Within ML-r2SCAN, orthorhombic barium platinum silicide BaPt2Si in #62 is found to have an interband ε2 (5 eV) of 5.79.
Within ML-r²SCAN+rVV10, hexagonal barium palladium germanide Ba2PdGe in #194 is found to have an interband ε2 (5 eV) of 4.32.
Within ML-r2SCAN, Zn3Cu4 in P6/mmm is found to have an interband ε2 (5 eV) of 5.54.
Within ML-r2SCAN, cubic Y-Cu-Al compound Y3Cu4Al4 in #217 is found to have an interband ε2 (5 eV) of 7.54.
Within ML-r²SCAN+rVV10, monoclinic terbium bismuth telluride Tb5BiTe5 in #12 is found to have an interband ε2 (5 eV) of 9.3.
tetragonal Sc-Ir-Pd-Zn compound ScIrPdZn in #119 was studied in ML-r2SCAN, where its interband ε2 (5 eV) equals 10.2.
Y2AgPd3Al4 in P-4m2 was studied in ML-r2SCAN, where its interband ε2 (5 eV) equals 6.98.
Within ML-r2SCAN, hexagonal yttrium iridium indium silicide Y3IrIn3Si2 in #189 is found to have an interband ε2 (5 eV) of 8.7.
cubic Sc-Co-Pd-In compound ScCoPdIn in #216 was studied in ML-r2SCAN, where its interband ε2 (5 eV) equals 9.2.
hexagonal Ca-Au-Al compound CaAu3Al2 in #191 was studied in ML-r2SCAN, where its interband ε2 (5 eV) equals 5.01.
Within ML-r2SCAN, tetragonal V-Ir-Al compound V2Ir3Al in #123 is found to have an interband ε2 (5 eV) of 11.3.
Within ML-r2SCAN, monoclinic Ba-Pd-Ga compound Ba2Pd3Ga2 in #12 is found to have an interband ε2 (5 eV) of 4.71.
Within ML-r2SCAN, CaIn5 in Fddd is found to have an interband ε2 (5 eV) of 2.39.
Within ML-r2SCAN, orthorhombic MoNi2Ge2Si in #26 is found to have an interband ε2 (5 eV) of 15.1.
trigonal LaGeAl in #156 was studied in ML-r2SCAN, where its interband ε2 (5 eV) equals 9.8.
Within ML-r2SCAN, Bi4NiPd8Te6 in I-42m is found to have an interband ε2 (5 eV) of 6.19.